Estimates, from a fitted model

For each compound: ML-estimated highest optical phonon frequency [cm^-1]; ML-estimated volume per atom V₀ [Å³ per atom]; ML-estimated room-temperature thermal conductivity [W/m·K]; ML-estimated formation enthalpy [eV/atom]
Yb$_2$CrTe$_4$O$_{14}$ is 842, 13.85, 1.9, -2.0
W$_2$SbS$_2$ is 440, 19.18, 9, -0.46
Ga$_2$CuS$_4$ is 378, 19.81, 3.1, -0.78
SiH2SO5 is 2497, 10.12, 3.4, -1.8
Mn(AsO2)2 is 806, 14.86, 2.6, -1.6
Er$_2$Ti$_2$Si$_2$O$_{11}$ is 1042, 11.45, 2.9, -3.4
Ca$_2$MnI$_2$O$_3$ is 662, 21.3, 2.6, -2.3
P21/c La2AlCoO6 is 730, 11.12, 4.5, -3.2
FeAs1.6Se0.4 is 338, 15.78, 5.6, -0.31
Na$_2$PtF$_6$ (sodium hexafluoroplatinate) is 616, 12.99, 1.8, -2.3
CrAsRu is 317, 14.33, 6.4, -0.31
FeCl$_3$O$_6$ is 1046, 15.90, 2.5, -0.37
CoS$_2$Y is 348, 18.42, 2.7, -1.5
Co2.81Ni0.19O4 is 665, 9.38, 9, -1.3
Zn$_2$Ga$_2$S$_5$ is 446, 20.0, 3.1, -0.9
YAgSe$_2$ (#12) is 197, 24.7, 1.1, -1.4
Pbcm Tb2SiSO4 is 944, 14.03, 2.4, -3.4
Fe$_2$Ag$_6$O$_5$ (#12) is 527, 13.94, 1.4, -0.64
Cs$_2$NaMn(LaN)$_6$ is 547, 23.0, 1.2, -1.1
SiPCu$_2$HO$_7$ is 2224, 10.85, 3.3, -2.0
Hg$_2$PI is 348, 29.8, 0.74, -0.15
Pb$_5$Se$_2$I$_4$Br$_2$ is 149, 34.3, 0.31, -0.65
CsMnH$_2$OF$_4$ is 2137, 14.21, 1.1, -2.3
BaTePb$_2$O$_6$ is 702, 15.90, 1.2, -1.7
Sr$_2$GeS$_4$ is 420, 25.3, 1.3, -1.6
Ge$_{0.9}$Si$_{0.1}$O$_2$ is 1023, 12.76, 8, -2.1
Sr$_2$Al$_2$O$_5$ is 853, 13.31, 3.0, -3.4
Pnma K2Se0.5S0.5O4 is 1120, 16.34, 1.0, -1.9
K$_3$AlH$_6$ (potassium hexahydridoaluminate) is 1436, 15.42, 2.5, -0.32
Sr$_2$LiIO$_6$ is 743, 12.57, 1.8, -2.1
Cs$_2$WO$_4$ (cesium tungstate) is 910, 23.1, 1.1, -2.4
AgErTe$_2$ (#166) is 154, 28.9, 0.9, -1.0